ML estimates for possibly hypothetical materials (not calculations)

ML-r²SCAN run on tetragonal Cu₇Pt₆ [No. 122] finished: predicted band gap = 0.0 eV
ML-r²SCAN run on orthorhombic Li₃Ti(O₂)₂F₃ [No. 63] finished: predicted band gap = 2.7 eV
ML-r²SCAN run on tetragonal Sr₄Zn₃Rh₂O₁₃ [No. 81] finished: predicted band gap = 0.2 eV
ML-r²SCAN run on GaTi3N4 [Pm-3m] finished: predicted band gap = 0.0 eV